Learned estimates of DFT results for materials that may not exist (not first-principles results):

We ran ML-r2SCAN+rVV10 and r2SCAN on radium yttrium silver selenide (RaYAgSe3) (space group Cmcm) and found that its polaron-renormalized hole effective mass is 0.70 m_0.
When Na2CuSi2AgTe6 (space group P4/n) is calculated with ML-r²SCAN, the polaron-renormalized hole effective mass is 1.24 m_0.
When lithium tungsten oxide (Li2W2O7) (space group P-1) is calculated with ML-r²SCAN, the polaron-renormalized hole effective mass is 17.5 m_0.
We ran ML-r²SCAN on ordered Mg0.5Zn0.5Te (space group I-42d) and found that its polaron-renormalized hole effective mass is 0.69 m_0.
When ordered Si0.5Ge0.5SeS3 (space group Pmn2_1) is calculated with ML-r²SCAN, the polaron-renormalized hole effective mass is 2.39 m_0.
When VNiSn intermetallic (space group F-43m) is calculated with ML-r²SCAN, the polaron-renormalized hole effective mass is 1.94 m_0.
When strontium yttrium oxide (Sr2Y2O5) (space group C2/m) is calculated with ML-r²SCAN, the polaron-renormalized hole effective mass is 5.8 m_0.
When cesium nickel selenide (Cs3Ni2Se4) (space group P2_1/m) is calculated with ML-r2SCAN+rVV10 and r2SCAN, the polaron-renormalized hole effective mass is 5.8 m_0.